Surrogate-model predictions

P42/nmc HfO2(100) on Fm-3m PbF2(111) by ML-r2SCAN+rVV10 → work of separation per unit area 1.43 J/m2
LaZn(110) on a Ni(100) substrate by ML-r2SCAN+rVV10 → work of separation per unit area 3.49 J/m2
Pm-3m NiAl(110) on C2/c VS4(010) by ML-r2SCAN+rVV10 (remark: this method failed a lab check: work of separation) → work of separation per unit area 0.96 J/m2
BiNbO4(010) on a BiGaO3(001) substrate by ML-r2SCAN+rVV10 → work of separation per unit area 0.66 J/m2